Properties predicted by machine learning for possibly hypothetical materials:

With ML-DFT (r2SCAN), we obtain for Na3CaSi4Au7 (R-3) a Young's modulus of 60 GPa.
With ML-DFT (r2SCAN), we obtain for Sc3FeBe3Ge2 (P-62m) a max. atomic moment of 1.96 μB.
With ML-r2SCAN+rVV10, we obtain for La8Bi4SeTe3 (R-3m) a Debye characteristic temperature of 212 K.
Calculations on Er4Co3Ga16 (P4/mmm) with ML-DFT (r2SCAN) yield a CIELAB lightness L* of 80.7.
Calculations on Ca4Mg3Cu (P4/mmm) with ML-DFT (r2SCAN) yield a mean acoustic wave velocity of 2.89 km s⁻¹.
With ML-DFT (r2SCAN), we obtain for a neutral Ti-site vacancy (V_Ti) in TiNi8 (I4/mmm) (Ti-rich) a change in total magnetic moment of 2.13 μB.
Calculations on Y4Tm2Mg3Cr3P6C6 (Amm2) with ML-DFT (PBEsol) (remark: 4f moments left out) yield a μ_0M of 0.011 T.
Calculations on Ca3SbP (Cmmm) with ML-r2SCAN+rVV10 yield an estimated band-gap energy (incl. SOC) of 0.66 eV.
With ML-DFT (r2SCAN), we obtain for HAlW2O8 (C2/c) a Poisson ratio of 0.260.
Calculations on InAgB2Br8 (P-3m1) with ML-r2SCAN+rVV10 shifted to the HSE06 gap yield an ideal solar conversion efficiency of a 0.5 micron thick PV cell without phonon-assisted absorption of 0.0 %.
Calculations on Co6Cu3Ag3IrRu2 (R3m) with ML-DFT (r2SCAN) yield an ε_2 at 633 nm of 25.7.
With ML-r2SCAN+U, we obtain for Ba2MnSi2S7 (P-421m) a mean phonon frequency of 231 1/cm.
With ML-r2SCAN+rVV10, we obtain for C13H16N4PtS4 (P-1) a Debye characteristic temperature of 226 K.
With ML-DFT (r2SCAN), we obtain for Sc4Nb2Os3W (P-3m1) an energy of cohesion of 6.45 eV atom⁻¹.
With ML-DFT (r2SCAN), we obtain for Sr2Al2O5 (P4/mmm) an elastic stiffness C33 of 236 GPa.
With ML-r2SCAN+rVV10, we obtain for AlGeSe4 (I-42m) a ρ_0 × λ of 29.0 ×10⁻¹⁶ Ω m².